Predictions of a model fitted to DFT for materials that may not exist:

ML-HSE06 predicts that Si13O20 in I23 has a refractive index of 1.66.

ML-r2SCAN gives Fe3Ru2O7 in Cmc21 (at 300 K) a frequency below which heat is carried (50%) of 65 cm-1.